Estimated by a model fitted to DFT

Calculations on Al on Sn's site next to Ca on Sn's site in rutile SnO2 (P42/mnm) with ML-estimated HSE yield a pairing energy (Al_Sn^{×} + Ca_Sn^{×} -> (Al_Sn-Ca_Sn)^{×}, energy cost of separating the pair) of 1.18 eV.

Calculations on the I-H pair (I_P–H_i) in zinc-blende indium monophosphide (F-43m) with surrogate HSE yield a pairing energy (I_P^{••} + H_i^{•} -> (I_P-H_i)^{•••}, energy cost of separating the pair) of -0.62 eV.

Calculations on the Sr-Hf pair (Sr_Hf–Hf_i) in HfZrO4 (hafnium zirconate) (Pc) (an ordered alloy) with estimated HSE yield a pairing energy (neutral pair from neutral constituents, energy cost of separating the pair) of 7.77 eV.

Calculations on In on O's site next to Li on In's site in bixbyite In2O3 (Ia-3) with ML-estimated HSE yield a pairing energy (In_O^{•••••} + Li_In′′ -> (In_O-Li_In)^{•••}, energy cost of separating the pair) of 5.32 eV.

Calculations on a substitutional vanadium dopant paired with the Si self-interstitial in diamond cubic elemental silicon (Fd-3m) with ML-HSE yield a pairing energy (Fermi level at the valence band maximum, energy cost of separating the pair) of 0.92 eV.

With estimated HSE, we obtain for the Te-W pair (Te_O–W_Be) in alpha-beryllium monoxide a pairing energy (neutral pair from neutral constituents, energy cost of separating the pair) of 1.56 eV.

Calculations on the Mn-O pair (Mn_Al–O_i) in wurtzite aluminium nitride with ML-predicted HSE yield a pairing energy (Mn_Al′ + O_i′′ -> (Mn_Al-O_i)′′′, energy cost of separating the pair) of -0.75 eV.

Calculations on Sc on Zr's site next to interstitial Cu in monoclinic ZrO2 (P21/c) with ML-predicted HSE yield a pairing energy (Sc_Zr′ + Cu_i^{•} -> (Sc_Zr-Cu_i)^{×}, energy cost of separating the pair) of 0.47 eV.

Calculations on the K-Na pair (K_Ga–Na_i) in cubic gallium(III) antimonide with ML-predicted HSE yield a pairing energy (K_Ga′ + Na_i^{•} -> (K_Ga-Na_i)^{×}, energy cost of separating the pair) of 0.5 eV.

Calculations on the Li-Y pair (Li_Ga–Y_Ga) in wurtzite gallium mononitride (P63mc) with ML-HSE yield a pairing energy (Li_Ga′′ + Y_Ga^{×} -> (Li_Ga-Y_Ga)′′, energy cost of separating the pair) of 0.16 eV.

Calculations on Li on Ge's site next to interstitial F in diamond-cubic Ge (Fd-3m) with estimated HSE yield a pairing energy (Li_Ge′ + F_i^{•} -> (Li_Ge-F_i)^{×}, energy cost of separating the pair) of 1.68 eV.

Calculations on the Sn-N pair (Sn_C–N_i) in cubic diamond (carbon) with ML-estimated HSE yield a pairing energy (neutral pair from neutral constituents, energy cost of separating the pair) of 0.49 eV.

Calculations on the vacancy-Li pair (V_O–Li_i) in α-quartz silicon(IV) oxide (P3221) with estimated HSE yield a pairing energy (Fermi level at the conduction band minimum, energy cost of separating the pair) of 0.85 eV.

Calculations on the Mo-O pair (Mo_Ga–O_i) in beta-gallia with ML-HSE yield a pairing energy (Mo_Ga^{•} + O_i′′ -> (Mo_Ga-O_i)′, energy cost of separating the pair) of 1.85 eV.

With ML-predicted HSE, we obtain for the Hf-W pair (Hf_Cd–W_Cd) in zinc-blende cadmium(II) telluride a pairing energy (Hf_Cd^{••} + W_Cd^{×} + e⁻ -> (Hf_Cd-W_Cd)^{•}, energy cost of separating the pair) of 0.27 eV.

Calculations on the Al-Zr pair (Al_Ti–Zr_Ti) in anatase titanium(IV) oxide (I41/amd) with ML-HSE yield a pairing energy (neutral pair from neutral constituents, energy cost of separating the pair) of 0.03 eV.